# ML estimates for possibly hypothetical materials

Cs2Ni3Sn3Pb12S19 (R-3m) / ML-r2SCAN / formation energy: -0.7 eV/atom
ScZr3N5 (Cmcm) / ML-r2SCAN / formation energy: -1.9 eV/atom
HfSiS/WSSe monolayer (Se side down) contact / ML-r2SCAN+rVV10 with HSE06 band edges (remark: this method failed a lab check) / electron barrier: 1.5 eV
PtGe (001) deposited on Sb2Te3 (0001) / ML-r2SCAN+rVV10 with HSE06 band edges (remark: this method failed a lab check) / electron barrier: -0.2 eV
Al2Co3Si10Os3Rh2 (P1), (01-2) surface plane / ML-r2SCAN / work function: 4.8 eV
titanium (P6_3/mmc), iron dissolved at low concentration / ML-r2SCAN / heat of solution from its element: 0.6 eV
MoCoGa2 (P4mm) / ML-r2SCAN / predicted band gap: 0.0 eV
Ga5AgSe2S3O (P1) / ML-r2SCAN / static dielectric constant: 10
CdSe (P1) / ML-HSE06 / electronic permittivity: 6.2
I4/mmm Sr2ZnN2(001) on P-6m2 TaN(10-10) / ML-r2SCAN+rVV10 (remark: this method failed a lab check) / work of separation: 1.1 J/m²
Zn3P2 (100)/Ca2Ta2O7 (110) stack / ML-r2SCAN+rVV10 with HSE06 band edges / valence offset (film less substrate): 2.2 eV
amorphous IGTO (Ga:Sn:In = 39:38:23) / ML-r2SCAN (remark: a learned potential made the glass) / static dielectric constant: 14
Sr2TiO4 (Fddd), (001) surface / ML-r2SCAN / surface energy: 0.7 J/m2
ZrCo2Zn (P4/mmm), (001) surface plane / ML-r2SCAN / surface energy: 2.0 J/m2
MgCdSeO (P-62m), at 300 K / ML-r2SCAN+rVV10 / isotopically pure lattice thermal conductivity: 5 W/(m K)
BaGa2Sb2 (R-3m) / ML-HSE06 / predicted band gap: 0.0 eV
ordered CuGaTe0.5S1.5 (C2), Dy dopant on a Cu site / an ML model of the study of a defect (r2SCAN, against HSE06's band edges) (remark: further charges may be stable) / defect's formation energy in mid-gap, under the growth that favours it: 2.7 eV
PaHICl (R3m) / ML-HSE06 / predicted band gap: 0.6 eV
Pt3In on ZnSe(110) / ML-r2SCAN with HSE06 band edges (remark: this method failed a lab check) / electron barrier: 1.1 eV
Au(001) on V-ended SrVO3(001) (cubic perovskite structure) / ML-r2SCAN+rVV10 (remark: this method failed a lab check) / work of separation: 1.0 J/m²
Ni2Sn2SbAs (Pm) / ML-r2SCAN / bulk modulus: 98 GPa
amorphous Nb25.4Y10.9O31.9N31.9 / ML-r2SCAN+rVV10 (remark: a learned potential made the glass) / Young's modulus: 124 GPa
Na3B4C4 (P-6m2), (20-21) surface / ML-r2SCAN / surface energy: 1.1 J/m2
Zr4TiZn7 (P-1), Ti migration by the vacancy mechanism, path: the easiest / ML-r2SCAN on a learned potential's paths / migration barrier: 1.4 eV
Ir5Ta9O30 (C2) / ML-PBEsol / shear modulus: 93 GPa
Ba15Na5Sb2As3O30 (P2_1/m), temp. 300 K / ML-r2SCAN / isotopically pure lattice thermal conductivity: 1.0 W/(m K)
AgBi2Se3Cl (P21/m), Hg on Bi's site / ML-HSE06 (remark: further charges may be stable) / transition level above valence band (0/-1): 0.0 eV
NaAsPb3S6 (P-1) / ML-r2SCAN+rVV10 (remark: without LO-TO splitting) / highest zone-center phonon: 386 cm-1
monolayer WSe2 on Pt(110) / ML-r2SCAN+rVV10 / unrelaxed work of separation: 1.4 J/m²
Li3Y3Sb6Pd8Pb4 (P4/mmm) / ML-r2SCAN+rVV10 / predicted band gap: 0.0 eV
LaHfO2(AsO4) (C2/c) / ML-r2SCAN+rVV10 / hole mass: 4 m_e
Cu9Ag6Te15Ir5Se5 (P1) / ML-r2SCAN (remark: without LO-TO splitting) / highest zone-center phonon: 229 cm-1